Machine-learning estimates, not calculations

Crystal & Theory & Remark & Result \\
\hline
Co$_2$MnSi (110) on a Ta$_2$Se$_3$ (10$\bar{1}$) substrate & ML-predicted r2SCAN+rVV10 & - & work per unit area to separate the interface into two free surfaces 1.28 J/m² \\
VB (010) on a RbF (100) substrate & ML-predicted r2SCAN+rVV10 & this method failed a lab check: work of separation & work per unit area to separate the interface into two free surfaces 0.62 J/m² \\
I-42d CuPN2(101) on F-43m GaAs(110) & ML-predicted r2SCAN+rVV10 & - & work per unit area to separate the interface into two free surfaces 1.16 J/m² \\
ScNi$_2$ (111) on a Mo$_2$GaC (0001) substrate & ML-predicted r2SCAN+rVV10 & - & work per unit area to separate the interface into two free surfaces 4.96 J/m² \\
P4/mmm CoPt(100) on Cmce KO(111) & ML-predicted r2SCAN+rVV10 & this method failed a lab check: work of separation & work per unit area to separate the interface into two free surfaces 0.65 J/m² \\
Ir (111) on a W$_2$B (211) substrate & ML-predicted r2SCAN+rVV10 & - & work per unit area to separate the interface into two free surfaces 5.79 J/m² \\
film of Cu (001) on TiAl-terminated Ti$_3$AlC (001) & ML-predicted r2SCAN+rVV10 & this method has passed no lab check, and failed one on pairs that react & reversible work per unit area to separate the interface into two free surfaces 3.07 J/m² \\
HfB$_{12}$ (111) on a CaHCl (001) substrate & ML-predicted r2SCAN+rVV10 & this method failed a lab check: work of separation & work per unit area to separate the interface into two free surfaces 0.31 J/m² \\